Estimated by a model fitted to DFT

ZnGa$_2$O$_4$(100) on a Ba$_2$ZnN$_2$(001) substrate was studied in ML-predicted r2SCAN+rVV10, where its work of separation per unit area equals 1.89 J/m².
YPt$_3$(110) on a NdSe(100) substrate was studied in ML-predicted r2SCAN+rVV10, where its work of separation per unit area equals 2.79 J/m².
Ba(110) in contact with SrMoO$_4$(001) was studied in ML-predicted r2SCAN+rVV10 (remark: this method failed a lab check: a work of adhesion's change between two substrates), where its interface separation energy equals 0.76 J/m².
Within ML-predicted r2SCAN+rVV10, Mo$_5$Ge$_3$(101) on a Ge$_2$ON$_2$(100) substrate (remark: this method failed a lab check: work of separation) is found to have a work of separation per unit area of 3.04 J/m².
Zr$_2$Si(101) on a TbTe(100) substrate was studied in ML-predicted r2SCAN+rVV10, where its work of separation per unit area equals 1.63 J/m².
Within ML-predicted r2SCAN+rVV10, Ccce AuSn4(010) on Fm-3m PrH2(111) is found to have a work of separation per unit area of 1.31 J/m².
Within ML-predicted r2SCAN+rVV10, Nb$_4$O$_5$(201) on a HgF$_2$(111) substrate (remark: this method failed a lab check: work of separation) is found to have a work of separation per unit area of 3.15 J/m².
Within ML-predicted r2SCAN+rVV10, Tl(0001) on a HoTl(111) substrate is found to have a work of separation per unit area of 1.36 J/m².